Estimated by a model fitted to DFT

Q: What does estimated r²SCAN+rVV10 give for P63/mmc Be(0001) on P63/mmc Hf2S(10-10)?
A: The interface separation energy is 2.25 J/m^2.

Task: estimate the estimated r²SCAN+rVV10 result for LaZn5 (10-10) on top of NiSi2 (111).
Answer: interface separation energy 2.44 J/m^2

Task: estimate the estimated r²SCAN+rVV10 result for Ni3Sn4 (20-1) on top of Zn2V2O7 (110) (remark: this method failed a lab check: work of separation).
Answer: interface separation energy 0.79 J/m^2

Q: What does estimated r²SCAN+rVV10 give for Pbcn V2C(110) on P63/m Nb3Se4(10-10)?
A: The interface separation energy is 2.62 J/m^2.

Q: What does estimated r²SCAN+rVV10 give for Ta3B2 (100) on top of MgBe2N2 (0001) (remark: this method failed a lab check: work of separation)?
A: The interface separation energy is 1.48 J/m^2.

Task: estimate the estimated r²SCAN+rVV10 result for SnO (001) on top of NaMgF3 (101).
Answer: interface separation energy 0.29 J/m^2

Task: estimate the estimated r²SCAN+rVV10 result for Hf5Si3 (10-10) on top of MgGeN2 (010) (remark: this method failed a lab check: work of separation).
Answer: interface separation energy 3.09 J/m^2

Q: What does estimated r²SCAN+rVV10 give for Ac (111) on top of RuB2 (110)?
A: The interface separation energy is 2.77 J/m^2.

Q: What does estimated r²SCAN+rVV10 give for P (010) on top of Ca3GeO (121)?
A: The interface separation energy is 1.07 J/m^2.

Q: What does estimated r²SCAN+rVV10 give for Pt2Si (100) on top of InS (010) (remark: this method failed a lab check: work of separation)?
A: The interface separation energy is 1.45 J/m^2.

Q: What does estimated r²SCAN+rVV10 give for Na (110) on top of ScGe (111)?
A: The interface separation energy is 0.86 J/m^2.

Q: What does estimated r²SCAN+rVV10 give for P63/mmc Ru(0001) on R3m GeTe(11-20) (remark: this method failed a lab check: work of separation)?
A: The interface separation energy is 2.66 J/m^2.

Task: estimate the estimated r²SCAN+rVV10 result for Nb4AlC3 (0001) on top of Cu3Ge (100).
Answer: interface separation energy 3.97 J/m^2

Q: What does estimated r²SCAN+rVV10 give for BeTe (100) on top of AgIn5Se8 (001)?
A: The interface separation energy is 0.98 J/m^2.

Q: What does estimated r²SCAN+rVV10 give for TiH2 (112) on top of NdCd (110)?
A: The interface separation energy is 1.99 J/m^2.

Task: estimate the estimated r²SCAN+rVV10 result for hexagonal NbN (10-11) on top of NiSb (10-10).
Answer: interface separation energy 2.47 J/m^2

Q: What does estimated r²SCAN+rVV10 give for ZrTe2 (0001) on top of LuRh2 (110)?
A: The interface separation energy is 1.65 J/m^2.

Q: What does estimated r²SCAN+rVV10 give for Al3Sc (111)/TaN (10−10) (tungsten carbide type) (remark: this method has passed no lab check, and failed one on pairs that react)?
A: The work of interfacial separation per unit area is 2.08 J/m^2.

Task: estimate the estimated r²SCAN+rVV10 result for TiRu (100) on top of HfRu (100).
Answer: interface separation energy 5.57 J/m^2

Q: What does estimated r²SCAN+rVV10 give for WSi2 (110) on top of LaZn5 (0001)?
A: The interface separation energy is 3.17 J/m^2.

Q: What does estimated r²SCAN+rVV10 give for CuPd (110)/molybdenum disilicide-structured WSi2 (101) (remark: this method has passed no lab check, and failed one on pairs that react)?
A: The work of interfacial separation per unit area is 3.88 J/m^2.

Q: What does estimated r²SCAN+rVV10 give for PdP2O6 (010) on top of BaHfN2 (001)?
A: The interface separation energy is 1.16 J/m^2.

Q: What does estimated r²SCAN+rVV10 give for Mg (10-10) on top of CaMg2Sb2 (0001) (remark: this method failed a lab check: work of separation)?
A: The interface separation energy is 0.8 J/m^2.

Task: estimate the estimated r²SCAN+rVV10 result for V5Si3 (101) on top of Mg (0001).
Answer: interface separation energy 2.23 J/m^2